ML estimates

Compound & Symmetry & System & Theory & Remark & Result \\
\hline
Pm-3m MgPd(100) on F-43m HfPdSn(100) & - & - & ML-r²SCAN+rVV10 with HSE06 band edges & this method failed a lab check & electron barrier 0.22 eV \\
Hf & P6_3/mmc, hexagonal & isolated Ge impurity & ML-r²SCAN & - & heat of solution from its element -0.63 eV \\
KBe2AlF8 & Imma & - & ML-r²SCAN & - & bulk modulus 37.1 GPa \\
junction between Sr0.5Pb0.5Hf0.5Sn0.5O3 and SrZrO3 on PrScO3(001) & - & - & an ML model of a dielectric-dependent hybrid with spin–orbit coupling & this method failed a lab check & hole barrier from the first layer into the second 1.10 eV \\
Dy4InGa3O12 (111) & Ia-3, cubic & - & ML-r²SCAN & 4f levels left out & ionization potential 6.15 eV \\
Tl(0001) deposited on layered boron nitride-structured BN(0001) & - & - & ML-r²SCAN+rVV10 with HSE06 band edges & - & electron barrier 2.32 eV \\
Ca2MgCrO6 & P2_1/c, monoclinic & migration of the Mg interstitial, ion charge: 2, path: the easiest & ML-r²SCAN on a learned potential's paths & - & migration barrier 0.62 eV \\
Ba3SrOs2O9 & P-3m1, trigonal & - & ML-HSE06 & - & predicted band gap 2.35 eV \\
Ta2VPt3 & Pmma, orthorhombic & - & ML-r²SCAN & - & shear modulus 124 GPa \\
MnHfCl6 & P-31c, trigonal & - & ML-r²SCAN+U+rVV10 & - & electron effective mass 6.8 m_e \\
amorphous Ga6Si6Te88 & - & - & an ML model of a learned potential & - & density 5.46 g/cm³ \\
Fm-3m CaF2(111)/R-3m KDyS2(10-11) interface, lattice match 3 & - & - & ML-r²SCAN+rVV10 with HSE06 band edges & 4f levels left out & valence offset (film less substrate) -4.45 eV \\